Estimated by a model fitted to DFT

crystal & space group & case & method & remark & result \\
\hline
alpha-Al2O3 & R-3c & complex of Zn occupying one Al site and the P-on-Al substitution at nearest-neighbour separation & estimated HSE06 & shallow levels aren't counted & transition level above valence band (+2/+1) 0.19 eV \\
wurtzite GaN & - & interstitial nickel beside a Fe_Ga substitution & ML-estimated HSE06 & - & E_B (neutral) 0.52 eV \\